Neural-network predictions for real and hypothetical materials (not calculations):

[ML-r²SCAN] Rh2NbZn3 (P-3m1): Fermi-level DOS including spin-orbit effects = 0.445 per eV per atom
[ML-r²SCAN] BaNi2GeSi (I4mm): reflectivity at 633 nm = 49.4 %
[ML-r²SCAN+U] Pu3Cu2Si4O16 (I41/amd): estimated minimum vertical gap between the valence and conduction bands = 1.38 eV
[ML-r²SCAN+rVV10 shifted to the HSE06 gap] InBrCl2 (C2/c): direct absorption edge (α = 1 μm⁻¹) = 4.27 eV
[ML-r²SCAN+rVV10] K2TiCl6 (Fm-3m), (1 1 0) face: isotropic surface stress f (tensile positive) = 0.01 N/m
[ML-r²SCAN] NbMgPtIn3 (Pmma): electronic density of states at the Fermi level N(E_F) = 0.348 per eV per atom
[ML-r²SCAN] YLiAu (Cmce): reflectivity at the dip wavelength = 46.6 %
[ML-r²SCAN+U] Cu4LiCo3O8 (C2/m): m_e* (DOS) = 2.50 m0
[ML-r²SCAN+rVV10] MgO(100) with a ZnAs2(100) overlayer: interface dipole potential step ΔV = 0.78 eV
[ML-r²SCAN] Y2NbRu2 (Immm): maximum integrated spin magnetization within an atomic sphere = 0.21 Bohr magnetons
[ML-r²SCAN] La3NiAl (C2/m): lowest volume plasmon energy E_p = 11.4 eV
[ML-r²SCAN+U] Sr2NiGaO5 (P63): vibrational free energy F_vib at T = 1000 K = -254 meV per atom